Calculated results with some random noise added

1. wurtzite AlN (P63mc), B-on-Al substitution and the B-on-Al substitution on neighbouring sites: approximate HSE06 complex binding energy, B_Al(0) + B_Al(0) → B_Al–B_Al(0) -0.08 eV